## Pb3Ca/a-Al2O3 stack, with 2 interfacial O atoms per nm²
ML-r²SCAN results
remark: a learned potential made the glass
work of adhesion Wad for rigid separation: 2.0 J/m2

## AlOs/a-HfO2 stack, with 7 interfacial O atoms per nm²
ML-r²SCAN results
remark: a learned potential made the glass
work of adhesion Wad for rigid separation: 3.2 J/m2

## Mo3W/a-HfO2 stack, with 7 interfacial O atoms per nm²
ML-r²SCAN results
remark: a learned potential made the glass
work of adhesion Wad for rigid separation: 3.0 J/m2

## Fe3Ir/a-HfO2 stack, with 7 interfacial O atoms per nm²
ML-r²SCAN results
remark: a learned potential made the glass
work of adhesion Wad for rigid separation: 2.6 J/m2

## largely disordered Sc3Rh/a-ZrO2 stack
ML-r²SCAN results
remark: a learned potential made the glass
work of adhesion Wad for rigid separation: 4.9 J/m2

## Fe3Sn/a-Al2O3 stack
ML-r²SCAN results
remark: a learned potential made the glass
work of adhesion Wad for rigid separation: 0.4 J/m2

## CoPt/a-HfO2 stack
ML-r²SCAN results
remark: a learned potential made the glass
work of adhesion Wad for rigid separation: 1.8 J/m2

## crystalline TaW on amorphous ZrO2
ML-r²SCAN results
remark: a learned potential made the glass
work of adhesion Wad for rigid separation: 3.6 J/m2

## largely disordered Zr3Ca/a-Al2O3 stack
ML-r²SCAN results
remark: a learned potential made the glass
work of adhesion Wad for rigid separation: 4.1 J/m2

## Cu3Be on amorphous HfO2
ML-r²SCAN results
remark: a learned potential made the glass
work of adhesion Wad for rigid separation: 2.0 J/m2

## Hf3Sb/a-HfO2 stack
ML-r²SCAN results
remark: a learned potential made the glass
work of adhesion Wad for rigid separation: 2.6 J/m2

## crystalline VC/a-HfSiO4 stack
ML-r²SCAN results
remark: a learned potential made the glass
work of adhesion Wad for rigid separation: 0.7 J/m2

## crystalline Ag3Re/a-HfSiO4 stack, with 7 interfacial O atoms per nm²
ML-r²SCAN results
remark: a learned potential made the glass
work of adhesion Wad for rigid separation: 1.7 J/m2

## crystalline Hf3AlC4/a-ZrO2 stack
ML-r²SCAN results
remark: a learned potential made the glass
work of adhesion Wad for rigid separation: 3.8 J/m2

## RuMg/a-Al2O3 stack
ML-r²SCAN results
remark: a learned potential made the glass
work of adhesion Wad for rigid separation: 1.8 J/m2

## In3Pt/a-Al2O3 stack
ML-r²SCAN results
remark: a learned potential made the glass
work of adhesion Wad for rigid separation: 0.5 J/m2

## Cu3Ni/a-SiO2 stack
ML-r²SCAN results
remark: a learned potential made the glass
work of adhesion Wad for rigid separation: 0.5 J/m2

## crystalline Au3Ti/a-HfSiO4 stack
ML-r²SCAN results
remark: a learned potential made the glass
work of adhesion Wad for rigid separation: 1.3 J/m2

## Zr3Be/a-Al2O3 stack
ML-r²SCAN results
remark: a learned potential made the glass
work of adhesion Wad for rigid separation: 3.6 J/m2

## crystalline V3Ru on amorphous ZrO2 with 2 O/nm² between them
ML-r²SCAN results
remark: a learned potential made the glass
work of adhesion Wad for rigid separation: 3.6 J/m2

## largely disordered RhZr on amorphous HfO2
ML-r²SCAN results
remark: a learned potential made the glass
work of adhesion Wad for rigid separation: 3.8 J/m2

## Re3Nb/a-HfO2 stack, with 2 interfacial O atoms per nm²
ML-r²SCAN results
remark: a learned potential made the glass
work of adhesion Wad for rigid separation: 3.2 J/m2

## Cr3Pt/a-HfSiO4 stack
ML-r²SCAN results
remark: a learned potential made the glass
work of adhesion Wad for rigid separation: 1.5 J/m2

## crystalline Hf3ScN4/a-Al2O3 stack
ML-r²SCAN results
remark: a learned potential made the glass
work of adhesion Wad for rigid separation: 1.2 J/m2